Surrogate-model predictions

crystal	theory	remark	result
P4/mmm CoPt(100) on Ibam Ti6Ge5(110)	estimated r²SCAN+rVV10	-	work per unit area to separate the interface into two free surfaces 4.37 J m⁻²
YZn(111)/PdCoO2(0001) stack	estimated r²SCAN+rVV10	-	work per unit area to separate the interface into two free surfaces 5.07 J m⁻²
Sm2O2S(0001)/cubic ZnS(111)B stack	estimated r²SCAN+rVV10	-	work per unit area to separate the interface into two free surfaces 0.58 J m⁻²
Pnnm Zr2Se(100) on Fm-3m Au(100)	estimated r²SCAN+rVV10	-	work per unit area to separate the interface into two free surfaces 2.24 J m⁻²
R-3m AgScO2(01-12) on Pnma GeSe(100)	estimated r²SCAN+rVV10	-	work per unit area to separate the interface into two free surfaces 0.55 J m⁻²
body-centered cubic W(111)/Ti3O(0001) stack	estimated r²SCAN+rVV10	-	work per unit area to separate the interface into two free surfaces 5.18 J m⁻²
CuAu(101) on Ti-ended CaTiO3(010) (orthorhombic perovskite structure)	estimated r²SCAN+rVV10	this method failed a lab check: a work of adhesion's change between two substrates	reversible work per unit area to separate the interface into two free surfaces 0.92 J m⁻²
P4/nmm BiOF(001) on P63mc BeO(10-10)	estimated r²SCAN+rVV10	-	work per unit area to separate the interface into two free surfaces 0.86 J m⁻²
Pnma Co2Si(001) on Pm-3n V3Sn(100)	estimated r²SCAN+rVV10	-	work per unit area to separate the interface into two free surfaces 4.49 J m⁻²
PdTe2(0001)/PdAs2(111) stack	estimated r²SCAN+rVV10	-	work per unit area to separate the interface into two free surfaces 1.3 J m⁻²
Ta2Ni(211)/Yb(111) stack	estimated r²SCAN+rVV10	-	work per unit area to separate the interface into two free surfaces 2.78 J m⁻²
NbRu(101)/Hf2Ge(101) stack	estimated r²SCAN+rVV10	-	work per unit area to separate the interface into two free surfaces 3.96 J m⁻²